Learned estimates of DFT results for real and hypothetical materials (not first-principles results).

With ML-r²SCAN, we obtain for Hf<sub>5</sub>Ni<sub>3</sub> [P6<sub>3</sub>/mcm] a resistivity at 300 K of 135 μΩ cm.
With ML-r²SCAN, we obtain for Nd<sub>2</sub>Gd<sub>4</sub>YLu<sub>2</sub>O<sub>9</sub> [I-4m2] a resistivity at 300 K of 58 μΩ cm.
With ML-r²SCAN, we obtain for the (10-14) surface of RbNaY2Se4 [R-3m] an ionization potential of 5.02 eV.
With ML-r²SCAN, we obtain for amorphous Si74Fe26 oxide (remark: a learned potential made the glass) a static dielectric constant of 4.95.
With ML-PBEsol, we obtain for Fe4SiAsPd2 [P4mm] a resistivity at 300 K of 32.4 μΩ cm.
With ML-r²SCAN, we obtain for Co alloyed with Ru (T = 800 K) a free energy of segregation to grain boundaries of -0.23 eV.
With ML-r²SCAN+rVV10, we obtain for Al2Si3Ni6Ge3Ru2 [R3m] a formation energy of -0.44 eV/atom.
Calculations on CrPSeS<sub>3</sub> [C2/m] (T/K = 300) with ML-r²SCAN+rVV10 yield an isotopically pure lattice thermal conductivity of 8.3 W/(m K).
With ML-r²SCAN+rVV10, we obtain for glassy Al<sub>34</sub>N<sub>25</sub>H<sub>41</sub> (at.%, ρ = 1.970 g/cm³) (remark: a learned potential made the glass) a Young's modulus of 116 GPa.
Calculations on Rh/Cu site exchange in TaRhCuIr [Pmmm] (charge: 0) with ML-r²SCAN yield an energy to exchange two nearby atoms of 0.30 eV.
With ML-r²SCAN, we obtain for strontium metaphosphate [P2<sub>1</sub>/c] a mean lattice thermal conductivity with one isotope of each element at 300 K by the Boltzmann equation in r2SCAN of 1.65 W/(m K).
With ML-r²SCAN+rVV10 with HSE06 band edges, we obtain for hexagonal MoS<sub>2</sub>(0001) on Bi<sub>2</sub>O<sub>2</sub>Te(112) a valence offset (film less substrate) of -0.82 eV.